# Output of a DFT surrogate for real and hypothetical materials (not first-principles results)

With ML-r2SCAN, we obtain for ZrCoAl2 [Cmcm] (remark: probably metallic, and in good metals electrons carry most of the heat) a minimum lattice thermal conductivity κ_min of 1.3 W/m-K.

Calculations on Zn₄Au₈La [I4/mmm, tetragonal] with ML-r2SCAN (remark: probably metallic, and in good metals electrons carry most of the heat) yield a minimum lattice thermal conductivity κ_min of 0.46 W/m-K.

Calculations on P₂O [P-3m1, trigonal] with ML-r²SCAN+rVV10 yield a minimum lattice thermal conductivity κ_min of 1.1 W/m-K.

Calculations on Nb₂VO₇Ta [Cm, monoclinic] with ML-r²SCAN+U yield a minimum lattice thermal conductivity κ_min of 1.3 W/m-K.

With ML-r2SCAN, we obtain for AlAg₃Ge₂ [P3, trigonal] (remark: probably metallic, and in good metals electrons carry most of the heat) a minimum lattice thermal conductivity κ_min of 0.59 W/m-K.

Calculations on CoPd₆Sb [P4/mmm, tetragonal] with ML-r2SCAN (remark: probably metallic, and in good metals electrons carry most of the heat) yield a minimum lattice thermal conductivity κ_min of 0.80 W/m-K.

Calculations on Co₅Mg₂SeGe₂ [P4/mbm, tetragonal] with ML-r2SCAN (remark: probably metallic, and in good metals electrons carry most of the heat) yield a minimum lattice thermal conductivity κ_min of 1.2 W/m-K.

With ML-r2SCAN, we obtain for Mn6Cr5 [I4/mmm] (remark: probably metallic, and in good metals electrons carry most of the heat) a minimum lattice thermal conductivity κ_min of 1.1 W/m-K.

Calculations on ThSiNiAs₃ [P4/mbm, tetragonal] with ML-r2SCAN (remark: probably metallic, and in good metals electrons carry most of the heat) yield a minimum lattice thermal conductivity κ_min of 0.79 W/m-K.

Calculations on Sr2Al2Te2Rh [P21/m] with ML-r2SCAN (remark: probably metallic, and in good metals electrons carry most of the heat) yield a minimum lattice thermal conductivity κ_min of 0.49 W/m-K.

Calculations on Pr2ZrIn4Pd3 [Amm2] with ML-r2SCAN (remark: probably metallic, and in good metals electrons carry most of the heat) yield a minimum lattice thermal conductivity κ_min of 0.53 W/m-K.

With ML-r2SCAN, we obtain for Cs7Mg8Al6Ga2Au14 [P2] (remark: probably metallic, and in good metals electrons carry most of the heat) a minimum lattice thermal conductivity κ_min of 0.32 W/m-K.

With ML-r²SCAN+rVV10, we obtain for C₉H₆F₃NOSe [P2₁, monoclinic] a minimum lattice thermal conductivity κ_min of 0.71 W/m-K.

With ML-r2SCAN, we obtain for PtSr₂C₂ [I4/mmm, tetragonal] a minimum lattice thermal conductivity κ_min of 0.61 W/m-K.

Calculations on Sc₄SiIn₂As [P2/m, monoclinic] with ML-r2SCAN (remark: probably metallic, and in good metals electrons carry most of the heat) yield a minimum lattice thermal conductivity κ_min of 0.73 W/m-K.

With ML-r2SCAN, we obtain for Al₃Cu₂NiTmHf₂ [Amm2, orthorhombic] (remark: probably metallic, and in good metals electrons carry most of the heat) a minimum lattice thermal conductivity κ_min of 0.9 W/m-K.

Calculations on AlNb₂Ca [P6₃/mmc, hexagonal] with ML-r2SCAN (remark: probably metallic, and in good metals electrons carry most of the heat) yield a minimum lattice thermal conductivity κ_min of 0.76 W/m-K.

With ML-r2SCAN, we obtain for MgZn₂Sn [P4/mmm, tetragonal] (remark: probably metallic, and in good metals electrons carry most of the heat) a minimum lattice thermal conductivity κ_min of 0.56 W/m-K.

Calculations on Co₅Nd₂N₃ [P4/mbm, tetragonal] with ML-r2SCAN (remark: probably metallic, and in good metals electrons carry most of the heat) yield a minimum lattice thermal conductivity κ_min of 1.2 W/m-K.

Calculations on Ti3Rh2Cu [P4/mmm] with ML-r2SCAN (remark: probably metallic, and in good metals electrons carry most of the heat) yield a minimum lattice thermal conductivity κ_min of 1.0 W/m-K.

Calculations on Y12Ni6Pb [Im-3] with ML-r2SCAN (remark: probably metallic, and in good metals electrons carry most of the heat) yield a minimum lattice thermal conductivity κ_min of 0.55 W/m-K.

With ML-r2SCAN, we obtain for InGaGd [Pmm2, orthorhombic] (remark: probably metallic, and in good metals electrons carry most of the heat) a minimum lattice thermal conductivity κ_min of 0.60 W/m-K.

Calculations on MgZn2-type Ru₂Y with ML-r2SCAN (remark: probably metallic, and in good metals electrons carry most of the heat) yield a minimum lattice thermal conductivity κ_min of 0.76 W/m-K.

With ML-r2SCAN, we obtain for Zn₆TiHf [P4/mmm, tetragonal] (remark: probably metallic, and in good metals electrons carry most of the heat) a minimum lattice thermal conductivity κ_min of 0.82 W/m-K.

With ML-r2SCAN, we obtain for RhPtInAl₅Sc₂ [P-3m1, trigonal] (remark: probably metallic, and in good metals electrons carry most of the heat) a minimum lattice thermal conductivity κ_min of 0.9 W/m-K.

With ML-r2SCAN, we obtain for ZnNa₂K₂SeS₂ [P-43m, cubic] a minimum lattice thermal conductivity κ_min of 0.58 W/m-K.

With ML-r²SCAN+U, we obtain for Hg₉Co₅Sc₄O₂₀ [C2, monoclinic] a minimum lattice thermal conductivity κ_min of 0.76 W/m-K.

Calculations on Ga₄Cu₃PdSr₂ [P-4m2, tetragonal] with ML-r2SCAN (remark: probably metallic, and in good metals electrons carry most of the heat) yield a minimum lattice thermal conductivity κ_min of 0.63 W/m-K.

With ML-r2SCAN, we obtain for TiCrKP₂ [I-4m2, tetragonal] (remark: probably metallic, and in good metals electrons carry most of the heat) a minimum lattice thermal conductivity κ_min of 0.79 W/m-K.

Calculations on In₆CaSi [P4/mmm, tetragonal] with ML-r2SCAN (remark: probably metallic, and in good metals electrons carry most of the heat) yield a minimum lattice thermal conductivity κ_min of 0.34 W/m-K.

Calculations on ThY₇B₁₅ [P4/mmm, tetragonal] with ML-r2SCAN (remark: probably metallic, and in good metals electrons carry most of the heat) yield a minimum lattice thermal conductivity κ_min of 1.7 W/m-K.

Calculations on Rh₃Ca₂O₈ [C2/m, monoclinic] with ML-r2SCAN yield a minimum lattice thermal conductivity κ_min of 1.2 W/m-K.